Estimates for ideal, clean interfaces

We ran estimated r2SCAN+rVV10 on a Li₃NbO₄(110) (I4̄3m)/Cu₂CdGeTe₄(110) (I4̄2m) junction and found that its work of interfacial separation is 0.96 J/m2.
When an IrO₂(110) (P4₂/mnm)/LiOH(001) (P4/nmm) junction is calculated with estimated r2SCAN+rVV10 (remark: this method failed a lab check: work of separation), the work of interfacial separation is 0.5 J/m2.